Approximate values from a learned model

We ran ML-r2SCAN+rVV10 on non-crystalline Ag–Si–S (19 at.% Ag, 23 at.% Si and 58 at.% S) (remark: a learned potential made the glass) and found that its formation energy relative to the pure elements is -0.47 eV atom⁻¹.
We ran ML-r2SCAN+rVV10 on amorphous Bi44La27Zr23Nb6 oxide (remark: a learned potential made the glass) and found that its formation energy relative to the pure elements is -2.66 eV atom⁻¹.
We ran ML-r2SCAN+rVV10 on Ti<sub>5</sub>P<sub>2</sub>Te<sub>4</sub> in bilayer form (remark: this method failed a lab check) and found that its work of adhesion (W<sub>ad</sub>) is 0.379 J/m^2.
When the Na<sub>4</sub>SiHg<sub>2</sub>GeTe<sub>8</sub>(0 1 -1) surface (P-1, no. 2) is calculated with ML-r2SCAN+rVV10, the surface energy γ is 0.27 J/m^2.
When cadmium phosphorus triselenide (Cd<sub>2</sub>P<sub>2</sub>Se<sub>6</sub>) (I4<sub>1</sub>/a, no. 88) is calculated with ML-GW (G0W0@r2SCAN), the predicted VBM–CBM gap is 2.65 eV.
We ran ML-DFT (r2SCAN) on W3V on amorphous ZrO2 (remark: a learned potential made the glass; this method failed a lab check) and found that its metal gate effective work function is 4.01 eV.
We ran ML-r2SCAN+rVV10 with HSE06 band edges on R-3m Ba<sub>3</sub>Nb<sub>2</sub>O<sub>8</sub>(0001)/Pnma SrSnO<sub>3</sub>(001) and found that its VBM of Ba<sub>3</sub>Nb<sub>2</sub>O<sub>8</sub> relative to SrSnO<sub>3</sub> is -0.14 eV.
When a ZnMgS (31.25% Zn)/InGaAs (12.5% In) heterostructure, strained to Zn<sub>0.25</sub>Mg<sub>0.75</sub>S (110) is calculated with ML-HSE06 + SOC (remark: this method failed a lab check), the CBM of In<sub>0.125</sub>Ga<sub>0.875</sub>As relative to Zn<sub>0.3125</sub>Mg<sub>0.6875</sub>S is -0.43 eV.
We ran ML-DFT (r2SCAN) on the Zn<sub>3</sub>Ge<sub>3</sub>N<sub>4</sub>(1 0 1) surface (P2<sub>1</sub>, no. 4) and found that its surface energy γ is 1.04 J/m^2.
When an YSe/AlGaN<sub>2</sub>(000-1) Schottky junction is calculated with ML-r2SCAN with HSE06 band edges (remark: this method failed a lab check), the n-type SBH is 1.44 eV.
We ran ML-DFT (r2SCAN) on Al<sub>2</sub>Ga<sub>6</sub>Co<sub>6</sub>Cu<sub>2</sub>Pt<sub>3</sub>O<sub>9</sub> (P3m1, no. 156) and found that its formation energy per atom is -1.28 eV atom⁻¹.
When a dilute solid solution of palladium in tungsten (W) (Pm-3n, no. 223) is calculated with ML-DFT (r2SCAN), the enthalpy of dissolution of the solute from its elemental form is 0.66 eV.
We ran ML-r2SCAN+rVV10 on non-crystalline Hf-Zr-La-O-N (cation ratio Hf:Zr:La = 65:26:9, N/(N+O) = 0.21) (remark: a learned potential made the glass) and found that its formation energy relative to the pure elements is -3.27 eV atom⁻¹.
When Ca3LaMg3Si2Ni2 (Cmcm) is calculated with ML-DFT (r2SCAN), the intrinsic resistivity at 300 K is 54 uOhm cm.
We ran ML-hybrid DFT (HSE06) on NaSrY(BO3)2 (R-3) and found that its predicted VBM–CBM gap is 5.98 eV.
When I4/mmm Ba2ZrS4(001) on Pm-3m SrTiO3(100) is calculated with ML-r2SCAN+rVV10 (remark: this method failed a lab check), the ideal work of separation (W<sub>sep</sub>) is 1.04 J/m^2.